Estimates for ideal, clean interfaces

* Mo(110)/cubic C(111) junction: ML-estimated r2SCAN+rVV10 (remark: this method failed a lab check: work of separation) work per unit area to separate the interface into two free surfaces 5.87 J m-2
* ZrTe3(001)/KSmS2(10-14) junction: ML-estimated r2SCAN+rVV10 (remark: this method failed a lab check: work of separation) work per unit area to separate the interface into two free surfaces 0.36 J m-2
* CuS(0001)/cubic NbN(100) junction: ML-estimated r2SCAN+rVV10 work per unit area to separate the interface into two free surfaces 1.77 J m-2
* SrS2(112)/KSmS2(10-14) junction: ML-estimated r2SCAN+rVV10 work per unit area to separate the interface into two free surfaces 0.6 J m-2
* In(101)/Zr-terminated SrZrO3(101) interface: ML-estimated r2SCAN+rVV10 (remark: this method failed a lab check: a work of adhesion's change between two substrates) reversible work per unit area to separate the interface into two free surfaces 0.72 J m-2
* R-3c LaAlO3(0001) on P-31m SrSb2O6(11-20): ML-estimated r2SCAN+rVV10 work per unit area to separate the interface into two free surfaces 2.18 J m-2
* I-4 Cu2ZnSnSe4(001) on P4mm BaTiO3(100): ML-estimated r2SCAN+rVV10 work per unit area to separate the interface into two free surfaces 1.07 J m-2
* Pm-3m NiAl(110) on P63/mmc MoS2(0001): ML-estimated r2SCAN+rVV10 (remark: this method failed a lab check: work of separation) work per unit area to separate the interface into two free surfaces 0.53 J m-2
* WC(10-10)/V2AlC(0001) junction: ML-estimated r2SCAN+rVV10 work per unit area to separate the interface into two free surfaces 6.43 J m-2
* PtTe2(0001)/RuAs2(010) junction: ML-estimated r2SCAN+rVV10 (remark: this method failed a lab check: work of separation) work per unit area to separate the interface into two free surfaces 0.63 J m-2
* NbAu2(10-10)/NbIr3(100) junction: ML-estimated r2SCAN+rVV10 work per unit area to separate the interface into two free surfaces 6.12 J m-2
* Tc(10-11)/K2Se3(110) junction: ML-estimated r2SCAN+rVV10 (remark: this method failed a lab check: work of separation) work per unit area to separate the interface into two free surfaces 2.66 J m-2
* BaHCl(001)/RbF(100) junction: ML-estimated r2SCAN+rVV10 work per unit area to separate the interface into two free surfaces 0.24 J m-2
* Rb2PtCl6(100)/rhombohedral Al2O3(01-12) junction: ML-estimated r2SCAN+rVV10 work per unit area to separate the interface into two free surfaces 0.32 J m-2
* P42/mnm IrO2(100) on Fm-3m CoSi2(110): ML-estimated r2SCAN+rVV10 work per unit area to separate the interface into two free surfaces 3.68 J m-2
* AgMg(110)/YB2(10−11) interface: ML-estimated r2SCAN+rVV10 (remark: this method has passed no lab check, and failed one on pairs that react) reversible work per unit area to separate the interface into two free surfaces 1.87 J m-2
* Rh2P(110)/Ti5Se4(100) junction: ML-estimated r2SCAN+rVV10 work per unit area to separate the interface into two free surfaces 1.42 J m-2
* ScSe(100)/Pt2Si(100) junction: ML-estimated r2SCAN+rVV10 work per unit area to separate the interface into two free surfaces 2.26 J m-2
* PaIr3(111)/BaZrO3(100) junction: ML-estimated r2SCAN+rVV10 (remark: this method failed a lab check: work of separation) work per unit area to separate the interface into two free surfaces 1.93 J m-2
* HfB2(0001)/HfMo2(111) junction: ML-estimated r2SCAN+rVV10 work per unit area to separate the interface into two free surfaces 7.81 J m-2
* CaO(100)/hexagonal CdSe(10-10) junction: ML-estimated r2SCAN+rVV10 work per unit area to separate the interface into two free surfaces 0.56 J m-2
* Ni3P(110)/NdSe(100) junction: ML-estimated r2SCAN+rVV10 work per unit area to separate the interface into two free surfaces 2.04 J m-2
* P-3m1 PtSe2(0001) on P213 RhSi(111): ML-estimated r2SCAN+rVV10 work per unit area to separate the interface into two free surfaces 1.76 J m-2
* P213 PtAl(100) on Fm-3m Au(100): ML-estimated r2SCAN+rVV10 work per unit area to separate the interface into two free surfaces 2.47 J m-2